Estimates for ideal, clean interfaces

According to estimated r2SCAN+rVV10, ilmenite-type CaSnO$_3$(0001) grown on hexagonal WS$_2$(0001) has an ideal work of separation (W$_{sep}$) of 0.46 J m-2.
At the estimated r2SCAN+rVV10 level, tetragonal NbAs(001) grown on cubic CaS(100) (remark: this method failed a lab check: work of separation) shows an ideal work of separation (W$_{sep}$) of 0.97 J m-2.
According to estimated r2SCAN+rVV10, Cr(110) on MoN(10−10) (δ-MoN structure) (remark: this method has passed no lab check, and failed one on pairs that react) has a separation work of 3.85 J m-2.
According to estimated r2SCAN+rVV10, Pm-3m Ti3InN(111) on P4/mbm Hf3Si2(111) has an ideal work of separation (W$_{sep}$) of 3.63 J m-2.
According to estimated r2SCAN+rVV10, monoclinic Li$_3$TaO$_4$(001) grown on orthorhombic Sr$_2$In$_2$O$_5$(100) has an ideal work of separation (W$_{sep}$) of 1.56 J m-2.
At the estimated r2SCAN+rVV10 level, cubic Cu$_3$NbS$_4$(110) grown on cubic SrN$_2$O$_6$(110) shows an ideal work of separation (W$_{sep}$) of 0.7 J m-2.
According to estimated r2SCAN+rVV10, Pb(001) on SiO2(101) (α-cristobalite structure) (remark: this method failed a lab check: a work of adhesion's change between two substrates) has a separation work of 0.22 J m-2.
At the estimated r2SCAN+rVV10 level, I4/mmm Y2BiO2(101) on C2/c Cu6Sn5(100) shows an ideal work of separation (W$_{sep}$) of 1.18 J m-2.
According to estimated r2SCAN+rVV10, cubic RbBr(100) grown on palmierite-type Ba$_3$V$_2$O$_8$(01$\bar{1}$2) has an ideal work of separation (W$_{sep}$) of 0.36 J m-2.
According to estimated r2SCAN+rVV10, tetragonal TiAl$_3$(112) grown on L12 NbRh$_3$(110) has an ideal work of separation (W$_{sep}$) of 4.56 J m-2.
At the estimated r2SCAN+rVV10 level, Pm-3m YMg(111) on P-3m1 SrMg2Sb2(10-11) (remark: this method failed a lab check: work of separation) shows an ideal work of separation (W$_{sep}$) of 1.24 J m-2.
According to estimated r2SCAN+rVV10, hexagonal NiSb(10$\bar{1}$0) grown on rhombohedral CuAlO$_2$(01$\bar{1}$2) (remark: this method failed a lab check: work of separation) has an ideal work of separation (W$_{sep}$) of 0.46 J m-2.
According to estimated r2SCAN+rVV10, Cmc21 Zn2PN3(100) on R-3c ScBO3(10-11) has an ideal work of separation (W$_{sep}$) of 1.12 J m-2.
According to estimated r2SCAN+rVV10, rhombohedral Bi(0001) grown on tetragonal NbAs(101) has an ideal work of separation (W$_{sep}$) of 0.93 J m-2.
According to estimated r2SCAN+rVV10, P-3m1 SiTe2(01-11) on Pm-3m RuAl(110) has an ideal work of separation (W$_{sep}$) of 2.4 J m-2.
At the estimated r2SCAN+rVV10 level, α-SnWO$_4$(010) grown on TiO$_2$(101) [I4$_1$/amd] shows an ideal work of separation (W$_{sep}$) of 0.37 J m-2.
At the estimated r2SCAN+rVV10 level, the Co(0001)/CuAl2-type Ta$_2$Si(112) interface (remark: this method has passed no lab check, and failed one on pairs that react) shows a separation work of 4.44 J m-2.
According to estimated r2SCAN+rVV10, orthorhombic RuB$_2$(110) grown on hexagonal NbN(10$\bar{1}$2) has an ideal work of separation (W$_{sep}$) of 4.27 J m-2.
According to estimated r2SCAN+rVV10, orthorhombic InVO$_4$(010) grown on rhombohedral MgPSe$_3$(0001) has an ideal work of separation (W$_{sep}$) of 0.22 J m-2.
At the estimated r2SCAN+rVV10 level, orthorhombic BiInO$_3$(010) grown on cubic ZnGa$_2$O$_4$(110) shows an ideal work of separation (W$_{sep}$) of 2.23 J m-2.
According to estimated r2SCAN+rVV10, Fm-3m AcH2(110) on Pnma LaYO3(001) (remark: this method failed a lab check: work of separation) has an ideal work of separation (W$_{sep}$) of 1.25 J m-2.
According to estimated r2SCAN+rVV10, the Al(111)/Pb-terminated tetragonal perovskite-type PbTiO$_3$(100) interface (remark: this method failed a lab check: a work of adhesion's change between two substrates) has a separation work of 0.72 J m-2.
At the estimated r2SCAN+rVV10 level, antifluorite Be$_2$C(111) grown on orthorhombic Na$_2$PtO$_2$(011) shows an ideal work of separation (W$_{sep}$) of 0.77 J m-2.
At the estimated r2SCAN+rVV10 level, orthorhombic Y$_3$Ge$_5$(010) grown on monoclinic YNbO$_4$(010) (remark: this method failed a lab check: work of separation) shows an ideal work of separation (W$_{sep}$) of 1.01 J m-2.
At the estimated r2SCAN+rVV10 level, CoAl(110) on KMgF3(110) (cubic perovskite structure) (remark: this method failed a lab check: a work of adhesion's change between two substrates) shows a separation work of 0.55 J m-2.
According to estimated r2SCAN+rVV10, tetragonal MnIr(112) grown on tetragonal Pt$_3$Ge(101) has an ideal work of separation (W$_{sep}$) of 3.87 J m-2.
According to estimated r2SCAN+rVV10, trigonal IrGe$_4$(10$\bar{1}$0) grown on fcc Al(100) has an ideal work of separation (W$_{sep}$) of 1.97 J m-2.
At the estimated r2SCAN+rVV10 level, orthorhombic Cu$_2$SnTe$_3$(010) grown on tetragonal Ta$_2$Se(001) shows an ideal work of separation (W$_{sep}$) of 0.33 J m-2.
According to estimated r2SCAN+rVV10, hexagonal Ti$_2$AlC(0001) grown on tetragonal BaO$_2$(110) (remark: this method failed a lab check: work of separation) has an ideal work of separation (W$_{sep}$) of 6.37 J m-2.
At the estimated r2SCAN+rVV10 level, fcc Ag(110) grown on fluorite-type NiSi$_2$(110) shows an ideal work of separation (W$_{sep}$) of 1.82 J m-2.
According to estimated r2SCAN+rVV10, cubic LaNi$_2$(110) grown on tetragonal KAlF$_4$(001) (remark: this method failed a lab check: work of separation) has an ideal work of separation (W$_{sep}$) of 0.66 J m-2.
According to estimated r2SCAN+rVV10, cubic CoAl(100) grown on hexagonal Hf(10$\bar{1}$1) has an ideal work of separation (W$_{sep}$) of 5.93 J m-2.